Properties predicted by machine learning for known or invented materials (not simulated directly):

Task: estimate the ML model of a dielectric-dependent hybrid+SOC result for the junction between LaAl0.75Sc0.25O3 and KTaO3, coherently strained to (001)-oriented LSAT (remark: this method failed a lab check).
Answer: hole barrier from the first layer into the second 0.2 eV